Machine-learning estimates, not calculations

crystal & space group & system & functional & pair binding energy (energy cost of separating the pair) for (Al$_{i}$-vanadium$_{i}$)$^{+2}$ from Al$_{i}^{+1}$ + vanadium$_{i}^{+1}$ [eV] \\
\hline
theta-Al2O3 & C2/m & interstitial Al next to interstitial vanadium (V, which isn't a vacancy) & ML-predicted HSE06 & 1.04 \\